Estimates for ideal, clean interfaces

β-Ta2N(11-2-1)/face-centered cubic Ag(110) by ML-estimated r2SCAN+rVV10 => W_sep 2.42 J m-2
pyrite-type CuS2(110)/body-centered tetragonal In(101) by ML-estimated r2SCAN+rVV10 => W_sep 1.02 J m-2
I41/a BaMoO4(001) on R-3m NaYS2(10-14) by ML-estimated r2SCAN+rVV10 => W_sep 0.88 J m-2
cubic Rb2S(110)/tetragonal NiF2(100) by ML-estimated r2SCAN+rVV10 => W_sep 0.72 J m-2